Approximate values from a learned model for materials that may not exist (not calculations)

| crystal | functional | contact potential difference [eV] |
|---|---|---|
| cubic TbTe(100)/cubic PtAl(100) junction | ML-r²SCAN+rVV10 | -1.28 |
| orthorhombic HfGe2(001)/hexagonal AlTi4N3(0001) junction | ML-r²SCAN+rVV10 | -0.52 |
| cubic HfRu(100)/hexagonal Nd(0001) junction | ML-r²SCAN+rVV10 | 0.81 |
| tetragonal Pt2Si(101)/cubic HfMo2(111) junction | ML-r²SCAN+rVV10 | 0.56 |
| hexagonal Zr(0001)/cubic TaC(100) junction | ML-r²SCAN+rVV10 | 0.78 |
| tetragonal Sn(100)/tetragonal Hf2Ge(112) junction, fit 3 | ML-r²SCAN+rVV10 | 0.37 |
| tetragonal Ni2B(110)/cubic TiRe(110) junction | ML-r²SCAN+rVV10 | 0.06 |
| cubic Nb(110)/cubic Co2MnGa(110) junction | ML-r²SCAN+rVV10 | -0.05 |